UNi2Ge2 (I4/mmm) | ML-r2SCAN (remark: probably metallic, and in good metals electrons carry most of the heat) | theoretical minimum κ<sub>L</sub>: 0.787 W/m·K